Rough figures, taken from calculations and perturbed at random.

Applied to P for Si in the film (site 2, with 1 Ti, 2 Ge and 2 Si as neighbours) at a contact of amorphous Ti0.50(Si,Ge)0.50 on Si0.5Ge0.5, sample 15, approximate r2SCAN (VASP, unrelaxed, k points: 2) gives the shift in the Schottky barrier for electrons as about -0.38 eV.
If approximate r2SCAN (Ansatz, on VASP's structure) is used for Sb_Si at the a-Ti0.50(Si,Ge)0.50/Si0.5Ge0.5 interface (layer 1, site 5, neighbors: 4 Ti + 2 Si, wide sample 4), the resulting shift in the Schottky barrier for electrons is 0.0 eV.
Estimated upper limit of the migration energy for three-dimensional diffusion for diffusion of interstitial Ru in Al2O3 (R-3c, No. 167, corundum, q = +2) (remark: At the highest saddle the closed shell isn't the lowest electronic state) (approximate DFT (r2SCAN)): 5.13 eV.
For a system consisting of the Se-doped a-Ti0.50Si0.50/Si contact (wide sample 9, dopant on Si site 1 in the film, next to 2 Ti + 2 Si), the approximate HSE06 + SOC shift in the Schottky barrier for electrons is -0.2 eV.
